Output of a DFT surrogate (not simulated directly):

| formula | symmetry | method | plasma frequency [eV] |
|---|---|---|---|
| Ru2IrFe12CrMn2 | P2, No. 3 | ML-r2SCAN | 3.0 |
| MnUSe3 | R-3 | ML-r²SCAN+rVV10 | 0.6 |
| GaPt5Mn2 | Pbam, No. 55 | ML-r2SCAN | 3.6 |
| La3Li4 | I4/mmm | ML-r2SCAN | 2.7 |
| SrSc3Ga27Rh4 | P1 | ML-r2SCAN | 2.9 |
| In4Mn2Sc | I4/mmm, No. 139 | ML-r2SCAN | 3.4 |
| Ga2CoSe4 | P-3m1, No. 164 | ML-r2SCAN | 1.3 |
| Sc4Sn3 | R-3m, No. 166 | ML-r²SCAN+rVV10 | 2.0 |